Rough figures, taken from calculations and perturbed at random

At the approximate HSE06 hybrid DFT level, the Al(Zn)-F(O) complex in ZnO shows a pair binding energy (p-type limit, EF = Ev, energy cost of separating the pair) of -1.18 eV.

According to approximate HSE06 hybrid DFT, the As(Si)-Ga(Si) complex in 4H-SiC (P63mc) has a pair binding energy (neutral defects, energy cost of separating the pair) of 3.43 eV.